Output of a DFT surrogate for materials that may not exist:

ML-r²SCAN+rVV10 gives CsNbTe₄Tl₂ (space group Pmn2₁) a formation energy of -0.6 eV/atom.
ML-r2SCAN meta-GGA gives Hf₆SiTa (space group P4mm) a bulk elastic modulus of 123 GPa.